Properties predicted by machine learning for real and hypothetical materials (not calculations)

[ML-HSE06] monoclinic C5H16TcO5As (space group C2/m): predicted band gap E_g = 4.34 eV
[ML-r2SCAN+rVV10] Pm-3m ScPt3(111) on C2/c LuNbO4(010) (remark: this method failed a lab check): ideal work of separation = 1.22 J/m2
[ML-r2SCAN] rhombohedral AgGaS3Zn (space group R3): optical dielectric constant = 5.95
[ML-r2SCAN] hexagonal Cu4PtY (space group P-6m2), neutral missing yttrium atom (VY), Y-rich: defect formation enthalpy ΔH_f = 3.70 eV
[ML-HSE06 with spin–orbit coupling] InGaAs (In content 12.5%)/InAlAs (In content 12.5%) heterostructure, strained to InP (001) (remark: this method failed a lab check): VBM of In0.125Ga0.875As relative to In0.125Al0.875As = 0.49 eV
[ML-HSE06] monoclinic Ag2LaO4(311) surface (space group C2/c), from the bulk band edges: IP = 6.04 eV
[ML-r2SCAN] monoclinic Ga3Mo2W (space group C2/m): bulk modulus B = 186 GPa
[ML-r2SCAN] orthorhombic B2BiCoCu (space group Amm2): plasma frequency = 4.08 eV
[ML-r2SCAN] crystalline Ta3ZrC4/a-HfSiO4, with 2 O/nm² at the interface (remark: a learned potential made the glass): unrelaxed interfacial separation energy per unit area = 2.41 J/m2
[ML-r2SCAN+rVV10] K (110) on top of TiO2 (101) (rutile structure) (remark: this method failed a lab check): ideal work of separation = 1.00 J/m2
[ML-r2SCAN] Ir3Ta/a-HfSiO4 (remark: a learned potential made the glass): unrelaxed interfacial separation energy per unit area = 1.40 J/m2
[ML-r2SCAN] PtTe contact on Si (111): interfacial energy = -0.20 J/m2
[ML-r2SCAN with HSE06 band edges] RbMgF3 (space group Pm-3m), interstitial F (remark: further charges may be stable): (0/+) defect level above the top of the valence band = 1.05 eV
[ML-r2SCAN] rhombohedral BaSnF6 (barium hexafluorostannate) (space group R-3m), (11-20) face: surface energy σ = 0.30 J/m2
[ML-r2SCAN] Ba8CaYb2Ru5O24 (space group Fm-3m), neutral O vacancy, O-rich: defect formation enthalpy ΔH_f = 3.14 eV
[ML-r2SCAN] crystalline AuRu/a-HfO2 (remark: a learned potential made the glass; this method failed a lab check): Φ_m,eff = 4.90 eV